Machine-learning estimates, not calculations

formula, functional, remark, work of separation [J/m²]
P42/mnm CoGa3(100) on I4/mmm Sr2ZnN2(001), ML-r²SCAN+rVV10, this method failed a lab check: work of separation, 1.31
tetragonal CoPt(101)/rock-salt NbN(100) interface, ML-r²SCAN+rVV10, -, 2.94
face-centered cubic Pt(111)/anosovite-type Ta3N5(001) interface, ML-r²SCAN+rVV10, this method failed a lab check: work of separation, 2.14
orthorhombic SrSn(001)/orthorhombic Cu2ZnSiS4(010) interface, ML-r²SCAN+rVV10, this method failed a lab check: work of separation, 0.81